Surrogate-model predictions

According to estimated r2SCAN, As atom at an interstitial site in charge state 0 in orthorhombic Si2N2O has a migration barrier of 0.77 eV.

At the estimated HSE06 level, Cr substituting for C next to interstitial C in diamond (remark: shallow levels aren't counted) shows a transition level for +2/+1 relative to the VBM of 0.57 eV.

According to estimated HSE06, the nearest-neighbour pair of an interstitial F atom and an interstitial Co atom in monoclinic HfO2 (remark: shallow levels aren't counted) has a 0/-1 ionization level above the VBM of 4.32 eV.

At the estimated HSE06 level, In occupying one Zr site immediately neighbouring substitutional La on the Zr site in monoclinic ZrO2 shows a binding energy of the neutral pair of 1.27 eV.